bilayer TaPd2Te3 | ML-r2SCAN+rVV10 (remark: this method failed a lab check) | separation energy per unit area: 0.367 J/m^2
Pd6AuBi (Fm-3m) | ML-DFT (r2SCAN) | rigidity modulus: 36.5 GPa
Ba2CaSi3Sn3S12 (P2_1/m), (10-3)-oriented surface, from the bulk band edges | ML-r2SCAN+rVV10 | ionization potential (IP): 5.39 eV
RuO2(110)/single-layer PtS2 | ML-r2SCAN+rVV10 with HSE06 band edges (remark: this method failed a lab check) | n-type barrier height: 1.32 eV